Estimates, from a fitted model

For each compound: ML-estimated band gap [eV]; ML-estimated thermal conductivity κ [W/(m K)]; ML-estimated melting point [K]
Br₃H₄O₃P is 5.07 1.14 360
In₁.₇₆Cu₀.₂₄Se₂.₈₅ is 1.19 1.91 1208
Cu₃B₁.₂In₀.₈O₆ is 2.15 3.58 1471
YAgSSe (space group P3m1) is 2.22 0.98 1384
Na₃Bi₀.₁Dy₀.₉Cl₆ is 4.92 0.88 843
Ag₀.₂K₀.₈Ta₃Te₂O₁₂ is 3.87 1.59 1419
SbTeSe is 0.73 1.02 823
RbLiTe is 3.01 1.32 1072
Tl₂SbGaSe₄ is 1.42 0.372 833
Nd₂S₂O₇ (space group Fd3̄m) is 5.70 2.69 1396
Ca₁.₉₈Pb₀.₀₂FeOsO₆ is 1.20 3.75 1869
EuCdSiSe₄ is 2.42 1.08 1245
Ga₈PSb₇ is 0.76 8.3 983
LuBaO3 is 3.42 6.9 2254
InGaSnTeAs₂ is 0.74 1.69 943
Sr₀.₀₂Ba₁.₉₈ScTaO₆ is 4.41 4.73 2784
AlSiAgO4 is 4.51 2.05 1438
Rb₃DySc₂Te₆ is 1.71 1.06 1454
Mn₀.₁₅Hg₂.₈₅Bi₂S₂F₈ (space group C2/m) is 3.22 0.63 830
Cr0.9V0.1Si2 is 0.40 9.1 1717
Eu₃BiS₃F₃ is 1.47 1.61 1575
Na₀.₆Rb₀.₄ZnZrF₇ (space group Cmcm) is 7.81 1.38 1006
CuIn₀.₇₇Al₀.₂₃Se₂ is 1.25 2.60 1249
Ag₄Ge₂Te₅Se is 0.41 0.306 827